F₉Fe₂Rb₃ (P6₃/mmc), 300 K by ML-r2SCAN+U -> isotopically pure lattice thermal conductivity 0.82 W/(m K)
PbTlSeBr (R3m), temperature: 300 by ML-r2SCAN+rVV10 -> mean lattice thermal conductivity with one isotope of each element at 300 K by the Boltzmann equation in r2SCAN 0.73 W/(m K)
K2SnAs2 (Ibam) by ML-r2SCAN -> mean lattice thermal conductivity with one isotope of each element at 300 K by the Boltzmann equation in r2SCAN 0.96 W/(m K)
SrAl9HfO15(BO3) (P63) by ML-r2SCAN -> mean lattice thermal conductivity with one isotope of each element at 300 K by the Boltzmann equation in r2SCAN 6.6 W/(m K)
BeGeP₂ (P-4m2) by ML-r2SCAN -> mean lattice thermal conductivity with one isotope of each element at 300 K by the Boltzmann equation in r2SCAN 104 W/(m K)
ZnIn2ThN4 (Pmn21), temperature: 300 by ML-r2SCAN -> mean lattice thermal conductivity with one isotope of each element at 300 K by the Boltzmann equation in r2SCAN 16.1 W/(m K)
MgO₆Sb₂ (P-31m), 300 K by ML-r2SCAN -> isotopically pure lattice thermal conductivity 12.6 W/(m K)
gamma-MoNa₂O₄ by ML-r2SCAN -> mean lattice thermal conductivity with one isotope of each element at 300 K by the Boltzmann equation in r2SCAN 1.54 W/(m K)